Estimates, from a fitted model

ML-estimated Young modulus [GPa]
Hf0.22Ti0.54W0.0072Mo0.2328C | 460
Ca3Ti2S7 | 74
Cr2Y2C3 | 190
Ti2.25Zr0.75Nb2C3N2 (Fm-3m) | 470
Zr4ScCN4 | 410
K2P3 | 29
Ba0.42Sn2.2Sb9.8Ru4 | 130
Ni0.36Cu0.64 | 160
Nb2N0.23Sn0.77C | 240
Cu2Al0.19Ge0.81Se3 | 62
Bi2YS3 | 56
MnCXeOF3 | 34
Hf0.7Zr0.3In0.33O0.58 | 190
Ti3Si0.6Ge0.4C2 | 320
Al6As | 100
Si0.9Ni0.1 | 150
TiN2 | 470
Os2Nb | 350
MoPSNCl6 | 14
MoNdN3 | 200
Al0.22Nb0.0264Ta0.3036Fe0.45 | 290
Eu2Ge2O7 | 140
ZrY2Si3O11 | 190
Sc0.8Yb1.2Si2O7 | 200